Machine-learning estimates, not calculations

cubic ScPdSb(110) with a tetragonal chromium dioxide (110) overlayer
functional: ML-r2SCAN+rVV10
remark: this method failed a lab check: work of separation
work of separation: 2.6 J m⁻²

P-3m1 NiTe2(0001) on P63mc ZnO(0001)A
functional: ML-r2SCAN+rVV10
remark: this method failed a lab check: work of separation
work of separation: 0.8 J m⁻²

P-3m1 Ag2F(10-10) on Pnma GeSe(100)
functional: ML-r2SCAN+rVV10
remark: this method failed a lab check: work of separation
work of separation: 0.8 J m⁻²

orthorhombic vanadium monoboride (111) with a hexagonal ZrNi₃(101̄1) overlayer
functional: ML-r2SCAN+rVV10
work of separation: 4.6 J m⁻²

tetragonal dimolybdenum boride (101) with a hexagonal titanium(0001) overlayer
functional: ML-r2SCAN+rVV10
work of separation: 5.2 J m⁻²

α-Pa(110) with a bcc cesium(111) overlayer
functional: ML-r2SCAN+rVV10
work of separation: 0.6 J m⁻²

orthorhombic calcium zirconate (100) with a cubic lithium bromide (100) overlayer
functional: ML-r2SCAN+rVV10
work of separation: 0.6 J m⁻²

P63/mmc Co(0001) on C2/m In2Ge2O7(010)
functional: ML-r2SCAN+rVV10
remark: this method failed a lab check: work of separation
work of separation: 1.5 J m⁻²